# Approximate values from a learned model (not first-principles results)

| Compound | Space group | Method | Volume [Å³ per atom] |
|---|---|---|---|
| orthorhombic Mg10Ga8Pd15 intermetallic | Cmm2 | ML-r2SCAN | 15.5 |
| rhombohedral sodium zirconium chloride (Na2ZrCl6) | R-3 | ML-r2SCAN+rVV10 | 25.1 |
| cubic barium lead sulfide (Ba3PbS4) | Pm-3m | ML-r2SCAN+rVV10 | 31.4 |
| Cs3Co2Cl8 | P-1 | ML-r2SCAN+U+rVV10 | 31.8 |
| Zr2CoPd2 | P3 | ML-r2SCAN | 16.9 |
| triclinic Y3AsTe3 | P1 | ML-r2SCAN+rVV10 | 31.3 |
| monoclinic manganese cadmium germanide (Mn15CdGe16) | Cm | ML-r2SCAN | 15.7 |
| rhombohedral Mg2GeTa2Se9 | R3c | ML-HSE06 | 24.5 |
| orthorhombic cesium beryllium yttrium oxide (CsBeYO3) | Cmcm | ML-r2SCAN | 16.4 |
| monoclinic KFr2SbI6 | P2_1/c | ML-r2SCAN+rVV10 | 48.1 |
| monoclinic copper zirconium tantalum oxide (CuZrTaO5) | C2/m | ML-r2SCAN | 14.2 |
| hexagonal MnSbO2 | P6_3/mmc | ML-r2SCAN | 14.1 |
| monoclinic Zr2In2Pt5 intermetallic | C2/m | ML-r2SCAN | 18.5 |
| trigonal AlGa2AgSb2Te2 | P3m1 | ML-r2SCAN+rVV10 | 29.9 |
| monoclinic Ta3W intermetallic | C2/m | ML-r2SCAN+rVV10 | 17.2 |
| cubic YBe intermetallic | Pm-3m | ML-PBEsol | 20.2 |